Surrogate-model predictions

| Compound | Method | Remark | Interfacial work of separation [J m-2] |
|---|---|---|---|
| orthorhombic ZrSi (010)/cubic LaPt2 (100) | ML-estimated r2SCAN+rVV10 | - | 3.32 |
| tetragonal BaO2 (001)/cubic ZnS (100) | ML-estimated r2SCAN+rVV10 | - | 0.71 |
| rhombohedral B6As (10-11)/cubic Rb2S (110) | ML-estimated r2SCAN+rVV10 | - | 0.89 |
| C2/m Hf2Te(100) on P-31m PbSb2O6(10-11) | ML-estimated r2SCAN+rVV10 | this method failed a lab check: work of separation | 2.53 |
| F-43m BeSe(100) on Fm-3m NaI(100) | ML-estimated r2SCAN+rVV10 | - | 0.38 |
| orthorhombic CoB (001)/rhombohedral Ti5Al2C3 (0001) | ML-estimated r2SCAN+rVV10 | - | 5.95 |
| I4/mmm Th2N2Te(102) on Pnnm FeAs2(010) | ML-estimated r2SCAN+rVV10 | - | 0.84 |
| cubic Co (100)/hexagonal Sc2O2S (0001) | ML-estimated r2SCAN+rVV10 | this method failed a lab check: work of separation | 1.34 |